crystal & symmetry & case & theory & remark & result \\
\hline
α-FeSi2–AlP(001) interface & - & - & ML-r²SCAN with HSE06 band edges & this method failed a lab check & barrier height Φ_Bn 0.75 eV \\
Al2O3 covered by Cd3Ag & - & - & ML-r2SCAN & a learned potential made the glass & work per unit area to separate the interface without relaxation 0.51 J/m2 \\
Ga0.1875Al0.8125As–GaAs heterointerface, strained to In0.1875Al0.8125As (001) & - & - & ML-HSE06 with spin–orbit coupling & this method failed a lab check & ΔE_c (GaAs relative to Al0.8125Ga0.1875As) -0.31 eV \\
Co2Mg2NiPdZn2 & P-4m2 & - & ML-r2SCAN & - & plasma energy 4.18 eV \\
Cu2GeS2Te & Imm2 & Ti_Cu & an ML model of the study of a defect (r²SCAN, against HSE06's band edges) & further charges may be stable & mid-gap defect formation energy in the most favourable chemical-potential limit 2.31 eV \\
Ga0.6875In0.3125Sb–Ga0.375Al0.625Sb heterointerface, strained to In0.625Al0.375As (110) & - & - & ML-HSE06 with spin–orbit coupling & this method failed a lab check & ΔE_v (In0.3125Ga0.6875Sb relative to Al0.625Ga0.375Sb) 0.40 eV \\
LaOs2 on SiGe(110) & - & - & ML-r²SCAN with HSE06 band edges & this method failed a lab check & barrier height Φ_Bn 0.65 eV \\
(001) AgBi2Ca surface & P4/nmm & - & an ML model of the study of adsorption in HSE06+D4 (starting from r²SCAN's structures) & - & adsorption energy of oxygen from HSE06 with the D4 dispersion correction 0.08 eV \\